Estimated by a model fitted to DFT

Within ML-estimated r2SCAN, Nb(i), q = +1 in GeO2 (α-quartz) is found to have a migration barrier of 1.62 eV.

A nearest-neighbor pair of substitutional In on the Ga sublattice and Be replacing a Ga atom in 3C-GaP was studied in ML-predicted HSE06, where its defect-pair binding energy for Be_Ga(-1) + In_Ga(0) → Be_Ga–In_Ga(-1) equals 0.05 eV.

A complex of a Ga atom occupying a C site and an extra, interstitial N atom in 4H-SiC was studied in surrogate HSE06 (remark: shallow levels aren't counted), where its ε(+2/+1) measured down from the conduction band edge equals 2.54 eV.

Within ML-predicted HSE06, a complex of a single Al atom replacing Hf and substitutional Te on the O site at nearest-neighbour separation in HfO2 [Pca21] is found to have a binding energy (positive if they attract) (Al_Hf(-1) + Te_O(+4) → Al_Hf–Te_O(+3)) of 3.12 eV.

A nearest-neighbor pair of a Cu atom at an interstitial site and a V_Zr vacancy in monoclinic ZrO2 was studied in surrogate HSE06, where its binding energy (positive if they attract) (v_Zr(-4) + Cu_i(+2) → v_Zr–Cu_i(-2)) equals 3.92 eV.

Within ML-predicted HSE06, a nearest-neighbor pair of a Ta atom occupying an Al site and a Lu atom occupying an Al site in 2H-AlN (remark: shallow levels aren't counted) is found to have a ε(+1/0) referenced to the valence band edge of 4.22 eV.

Within ML-HSE06, P occupying one Si site paired with Be substituting for Si at nearest-neighbour distance in β-Si3N4 (remark: shallow levels aren't counted) is found to have a 0/-1 ionization level above the VBM of 0.9 eV.

The B_Cd-W_Cd pair in sphalerite-type CdTe was studied in ML-HSE06, where its E_B (neutral) equals 0.14 eV.

Within ML-estimated r2SCAN, As-site Cl with an adjacent As vacancy, q = +1 in AlAs [F-43m] (zinc-blende) is found to have a diffusion barrier of 2.57 eV.

The La vacancy beside Sn on the La site in rhombohedral LaAlO3 was studied in ML-estimated HSE06, where its charge-conserving binding energy for Sn_La(+1) + v_La(-3) → Sn_La–v_La(-2) equals 0.67 eV.

Si migration by the interstitial mechanism in La2O3 [P-3m1] (hexagonal, charge +2) was studied in estimated HSE06, where its migration barrier equals 1.42 eV.

Mo_int in charge state +2 in BAs (zinc-blende) was studied in surrogate HSE06, where its hopping barrier for long-range diffusion equals 2.36 eV.

Within surrogate HSE06, substitutional C on the F site adjacent to substitutional Ag on the Ca site in alpha-CaF2 is found to have an energy gain upon Ag_Ca(-1) + C_F(+3) → Ag_Ca–C_F(+2) of 3.14 eV.

Interstitially diffusing Nb [+2] in Ga2O3 [C2/m] (β-phase) was studied in estimated r2SCAN, where its kinetic barrier to long-range diffusion equals 1.06 eV.

Within estimated HSE06, substitutional Ti on the Mo site as a nearest neighbour of interstitial Li in bulk 2H-MoS2 (remark: shallow levels aren't counted) is found to have a 0/-1 thermodynamic level (from VBM) of 0.19 eV.

Within estimated HSE06, S on O's site next to Y on In's site in bixbyite In2O3 (remark: shallow levels aren't counted) is found to have a +6/+4 level, VBM-referenced of 0.67 eV.

Within ML-HSE06, a single Ge atom replacing Si paired with Zn occupying one Si site at nearest-neighbour distance in α-quartz SiO2 is found to have a binding energy (positive if they attract) (between neutral defects) of 0.26 eV.

A Re atom occupying a Zn site next to Y at a Zn site in wurtzite ZnO [P63mc] was studied in ML-predicted HSE06, where its complex binding energy with E_F at the conduction band's bottom equals -0.17 eV.

The Al_Si substitutional defect directly beside the Ag-on-Si substitution in silicon was studied in surrogate HSE06, where its equilibrium binding energy at mid-gap equals 0.8 eV.

Within ML-r2SCAN, the Zr interstitial in charge state +1 in diamond is found to have a migration energy of 2.4 eV.

Interstitial Pd diffusion in WS2 [P63/mmc] (bulk 2H, charge 0) was studied in ML-predicted r2SCAN, where its rate-limiting migration barrier equals 0.95 eV.

Al on Si's site next to a vacancy of Hf in HfSiO4 [I41/amd] was studied in ML-HSE06 (remark: shallow levels aren't counted), where its charge transition level (+2/+1) below the conduction band minimum equals 6.92 eV.

Within surrogate HSE06, an extra Mn atom between lattice sites immediately neighbouring Sb on the Si sublattice in zircon-type ZrSiO4 is found to have a binding energy (positive if they attract) (between neutral defects) of 1.23 eV.

Within estimated HSE06, a complex of Mg at a Ga site and a Mn interstitial in wurtzite GaN [P63mc] (remark: shallow levels aren't counted) is found to have a transition level above valence band (+2/+1) of 1.25 eV.

Bi in interstitial configuration, q = +5 in TiO2 [I41/amd] (anatase) was studied in estimated HSE06, where its migration enthalpy equals 2.21 eV.

Al on Sc's site next to Sn on Sc's site in bixbyite Sc2O3 was studied in ML-HSE06 (remark: shallow levels aren't counted), where its E(+2/+1) − E_VBM equals 0.27 eV.

Within ML-HSE06, La on Zn's site next to Zr on Zn's site in InGaZnO4 [P2/m] (an ordered alloy) is found to have a fixed-charge binding energy for La_Zn(+1) + Zr_Zn(+2) → La_Zn–Zr_Zn(+3) of -0.41 eV.

Na on Al's site next to interstitial vanadium (V, which isn't a vacancy) in α-Al2O3 [R-3c] was studied in ML-HSE (remark: shallow levels aren't counted), where its E(-/2-) - E_VBM equals 7.16 eV.

Within ML-predicted HSE06, F on Se's site next to Na on W's site in bulk 2H-WSe2 (remark: shallow levels aren't counted) is found to have a thermodynamic -1/-2 level above the valence band of 0.81 eV.

The I_O-Te_O pair in orthorhombic Si2N2O was studied in ML-predicted HSE06 (remark: shallow levels aren't counted), where its +2/+1 charge-state transition energy above the VBM equals 0.88 eV.

The nearest-neighbour pair of As substituting for Hf and one P atom in place of a host Zr atom in HfZrO4 [Pc] (an ordered alloy) was studied in ML-estimated HSE06, where its pair binding energy at total charge 0 equals 0.82 eV.

Within ML-estimated r2SCAN, Pt atom at an interstitial site carrying total charge 0 in BN [F-43m] (zinc-blende) is found to have a rate-limiting migration barrier of 1.47 eV.